Estimated by a model fitted to DFT

I4/mcm Fe2B(001) on Pnnm OsP2(010)
functional: ML-predicted r2SCAN+rVV10
remark: this method failed a lab check: work of separation
work of separation: 3.69 J/m²

P6/mmm NbAu2(10-10) on I222 Ag2BaSnS4(010)
functional: ML-predicted r2SCAN+rVV10
remark: this method failed a lab check: work of separation
work of separation: 2.28 J/m²

R-3m PtCoO2(01-12) on P4/mbm Mo3B2(201)
functional: ML-predicted r2SCAN+rVV10
work of separation: 3.38 J/m²

Pm-3m SmRh(110) on Fd-3m Y2Ti2O7(110)
functional: ML-predicted r2SCAN+rVV10
remark: this method failed a lab check: work of separation
work of separation: 1.67 J/m²

P63/mmc Nb2AlC(0001) on R-3m LaCuO2(11-20)
functional: ML-predicted r2SCAN+rVV10
remark: this method failed a lab check: work of separation
work of separation: 1.81 J/m²

Fm-3m VN(100) on Pm-3m TiIr3(111)
functional: ML-predicted r2SCAN+rVV10
work of separation: 2.81 J/m²

P4/mcc NbTe4(100) on I4_1/amd GdVO4(100)
functional: ML-predicted r2SCAN+rVV10
remark: this method failed a lab check: work of separation
work of separation: 0.41 J/m²

Cmcm YGe(001) on P63/mmc Os(0001)
functional: ML-predicted r2SCAN+rVV10
work of separation: 3.06 J/m²

F-43m CdSe(110) on I4/mmm Ba2ZrO4(110)
functional: ML-predicted r2SCAN+rVV10
work of separation: 0.63 J/m²

Pnnm NiSb2(010) on F-43m GaSb(110)
functional: ML-predicted r2SCAN+rVV10
remark: this method failed a lab check: work of separation
work of separation: 0.76 J/m²

Fm-3m ZrN(100) on Pa-3 MgTe2(100)
functional: ML-predicted r2SCAN+rVV10
remark: this method failed a lab check: work of separation
work of separation: 0.93 J/m²

Fm-3m TaC(100) on Pm-3m ThRh3(100)
functional: ML-predicted r2SCAN+rVV10
work of separation: 4 J/m²